## BiMg2MnO6 in Cmcm
ML-r²SCAN+U results
remark: without LO-TO splitting
highest phonon wavenumber at q = 0 (without LO–TO splitting): 868 cm⁻¹

## CaV2O6 in C2/c, #15
ML-r²SCAN results
remark: without LO-TO splitting
highest phonon wavenumber at q = 0 (without LO–TO splitting): 1001 cm⁻¹